Machine-learning estimates, not calculations

We ran estimated r²SCAN+rVV10 on a cubic MgAg (110)/rhombohedral Ni3C (11-23) junction and found that its work of interfacial separation is 2.94 J m⁻².
When an orthorhombic SrV2O6 (100)/t-ZrO2 (101) junction is calculated with estimated r²SCAN+rVV10, the work of interfacial separation is 0.77 J m⁻².
When a hexagonal BN (0001)/hexagonal BaAgSb (0001) junction is calculated with estimated r²SCAN+rVV10, the work of interfacial separation is 0.32 J m⁻².
We ran estimated r²SCAN+rVV10 on R-3m Bi3Se4(0001) on P63mc CdS(11-20) (remark: this method failed a lab check: work of separation) and found that its work of interfacial separation is 0.23 J m⁻².
When an orthorhombic V3B4 (110)/β-BeO2H2 (001) junction is calculated with estimated r²SCAN+rVV10 (remark: this method failed a lab check: work of separation), the work of interfacial separation is 0.73 J m⁻².
We ran estimated r²SCAN+rVV10 on a tetragonal LaOF (001)/orthorhombic LaOS (201) junction and found that its work of interfacial separation is 1.32 J m⁻².
When a cubic YIr2 (111)/cubic PtSn2 (111) junction is calculated with estimated r²SCAN+rVV10, the work of interfacial separation is 2.55 J m⁻².
When In(101) on ThO2(110) (fluorite structure) is calculated with estimated r²SCAN+rVV10 (remark: this method failed a lab check: a work of adhesion's change between two substrates), the work of separation (WoS) is 0.79 J m⁻².
We ran estimated r²SCAN+rVV10 on TiN(001) on ZrSiO4(101) (zircon structure) (remark: this method failed a lab check: a work of adhesion's change between two substrates) and found that its work of separation (WoS) is 1.26 J m⁻².
When a cubic CoSi2 (110)/cubic Laves phase YRh2 (110) junction is calculated with estimated r²SCAN+rVV10, the work of interfacial separation is 4.19 J m⁻².
When P63/mmc Hf(0001) on Fd-3m SrPd2(111) is calculated with estimated r²SCAN+rVV10, the work of interfacial separation is 2.63 J m⁻².
When Ta (110) bonded to ReB2 (11−20) is calculated with estimated r²SCAN+rVV10 (remark: this method has passed no lab check, and failed one on pairs that react), the work of separation (WoS) is 5.77 J m⁻².
We ran estimated r²SCAN+rVV10 on a cubic antiperovskite Na3OCl (100)/tetragonal AgGaSe2 (101) junction and found that its work of interfacial separation is 0.65 J m⁻².
When a fcc Cu (100)/monoclinic TaON (100) junction is calculated with estimated r²SCAN+rVV10 (remark: this method failed a lab check: work of separation), the work of interfacial separation is 1.53 J m⁻².
We ran estimated r²SCAN+rVV10 on a tetragonal NbTe4 (111)/trigonal SnS2 (0001) junction (remark: this method failed a lab check: work of separation) and found that its work of interfacial separation is 0.19 J m⁻².
We ran estimated r²SCAN+rVV10 on a t-ZrO2 (001)/orthorhombic Rb2Se3 (010) junction and found that its work of interfacial separation is 0.49 J m⁻².